{"compound": "ZnIn2TeSe3", "space_group": "P2/m", "method": "ML-r²SCAN+rVV10", "vibrational free energy at 50 K [meV atom⁻¹]": 22.8}
{"compound": "ScCu5Ga2", "space_group": "P4/mmm", "method": "ML-r²SCAN", "imaginary part of the interband dielectric function at 1.5 eV": 24.4}